Rough figures, taken from calculations and perturbed at random

bulk 2H-MoS2, vacancy on the Mo sublattice with the H_i defect as its nearest neighbour by approximate HSE06 => (0/-1) level measured from the valence band maximum 0.1 eV